- HfN$_4$SiTa$_6$ [I4mm], $\mathrm{v_{N}}^{×}$, at the N-rich extreme: ML-r²SCAN defect formation energy 2.1 eV
- MoPSbTe$_2$ [P3m1]: ML-HSE06+D3 predicted band gap 0.6 eV
- La4NiSb4Te7 [R-3m]: ML-r2SCAN, quasi-harmonic to first order r²SCAN orientation-averaged coefficient of linear thermal expansion at 300 K 15 ppm/K
- Cs$_2$HfNO$_3$Sc [P2$_1$/m]: ML-r2SCAN+D4 bulk modulus B$_0$ 64 GPa
- amorphous As$_{0.12}$Sb$_{0.33}$Te$_{0.48}$S$_{0.07}$: an ML model of a learned potential mass density ρ$_m$ 5.7 g/cc
- BLa$_3$Mg$_3$PdRh [P$\bar{6}$]: ML-r²SCAN bulk modulus B$_0$ 61 GPa
- S$_8$Sc$_5$Tl [C2/m]: ML-r²SCAN electron effective mass m* 1.1 m0
- (1 1 1) As$_2$Cu$_6$Zr surface [P4/mmm]: ML-RPBE WF 4.3 eV
- Al$_3$Cu$_2$Mn [P4/mmm]: ML-r²SCAN rigidity modulus 64 GPa
- (2 1 1) CTi$_3$Zn surface [Pm$\bar{3}$m]: ML-r²SCAN WF 3.4 eV
- O$_4$SnTe [Cmcm]: ML-r2SCAN+rVV10 valence-band hole effective mass 1.4 m0
- YBi12N20 [I23], (100) surface: ML-r²SCAN surface energy per unit area 0.5 J m-2
- manganese metavanadate (MnV$_2$O$_6$) [C2/c]: ML-r2SCAN+U (remark: without LO-TO splitting) ω$_{max}$(Γ) 964 cm^-1
- (10$\bar{1}$0) Hf$_2$Sc$_4$Se$_3$Te$_3$ surface [P$\bar{3}$m1]: ML-r²SCAN WF 3.7 eV
- stannous oxide (SnO) [P2$_1$2$_1$2$_1$]: ML-r²SCAN isotopically pure average lattice thermal conductivity at 300 K (r2SCAN, BTE) 2.4 W/m-K
- InRu$_5$Sn [Pnma]: ML-r²SCAN formation energy per atom 0.1 eV per atom